crystal, functional, Ec − EF at the interface [eV]
Ga(010)/La2SiO5(−101) interface, ML-r2SCAN+rVV10 with HSE06 band edges, 2.64
Cu(001)/corundum-structured Ga2O3(0001) interface, ML-r2SCAN+rVV10 with HSE06 band edges, 1.61